Compound	Space group	Method	Remark	Highest-frequency Γ mode without LO–TO splitting [cm⁻¹]
rhombohedral Na8O6Pb	No. 148	ML-r2SCAN	without LO-TO splitting	483
monoclinic Cl3OPa	No. 12	ML-r2SCAN+rVV10	without LO-TO splitting	614
monoclinic Fr2O7Pu2	No. 12	ML-r2SCAN+U	without LO-TO splitting	770
rhombohedral Al6Ba2CaO12	No. 167	ML-r2SCAN	without LO-TO splitting	972
SrCaAl2Ge2N6	P21/m	ML-r2SCAN	without LO-TO splitting	856
orthorhombic Bi2Br2Mg	No. 36	ML-r2SCAN+rVV10	without LO-TO splitting	265
Zn3MgSe4	I-42m	ML-r2SCAN	without LO-TO splitting	290
cubic nickel diarsenide	No. 205	ML-r2SCAN	without LO-TO splitting	292
monoclinic Ag8Bi4LaS16Y3	No. 4	ML-B3LYP	without LO-TO splitting	316
orthorhombic K2Na3O4Tl	No. 58	ML-r2SCANh	without LO-TO splitting	528
monoclinic La2O21Sr3Ta6	No. 9	ML-r2SCAN	without LO-TO splitting	908
tetragonal AcC2Co	No. 76	ML-r2SCAN	without LO-TO splitting	1294
triclinic C18H9N5	No. 2	ML-r2SCAN+rVV10	without LO-TO splitting	3269
monoclinic PdPt12Si3Y8	No. 8	ML-r2SCAN	without LO-TO splitting	337
trigonal DyHoK2O6Pd2	No. 158	ML-HSE06	without LO-TO splitting	680
cubic double perovskite AlO6SbSr2	-	ML-HSEsol	without LO-TO splitting	830
monoclinic Ba4C9Sr2	No. 12	ML-r2SCAN	without LO-TO splitting	1736
blödite-type Na2Cd(SO4)2·4H2O	-	ML-r2SCAN	without LO-TO splitting	3586
monoclinic As2La6N	No. 14	ML-r2SCAN	without LO-TO splitting	295
NbIn2SbO8	P1	ML-r2SCAN	without LO-TO splitting	816
AcFe3(BO3)4	R32	ML-r2SCAN+U	without LO-TO splitting	1306
rhombohedral Ag2S4Sr3	No. 166	ML-r2SCAN	without LO-TO splitting	271
tetragonal AlCuF7Ga	No. 125	ML-r2SCAN	without LO-TO splitting	681
Y12Bi3NbO28	C2/m	ML-HSE06	without LO-TO splitting	722
triclinic O12RuSb6	No. 2	ML-r2SCAN	without LO-TO splitting	767
orthorhombic CoPt2	No. 63	ML-r2SCAN	without LO-TO splitting	221
orthorhombic ClCr4Ge6O21Sr2	No. 19	ML-r2SCAN+U	without LO-TO splitting	904
BaMgO2	R-3m	ML-r2SCANh	without LO-TO splitting	519
triclinic GaInMgSe2Te2	No. 1	ML-r2SCAN+rVV10	without LO-TO splitting	279
orthorhombic BErH6	No. 59	ML-r2SCAN	without LO-TO splitting	2406
K12Ir4O17	Pmm2	ML-r2SCANh	without LO-TO splitting	810
SnHg2Te2S	Amm2	ML-HSEsol	without LO-TO splitting	282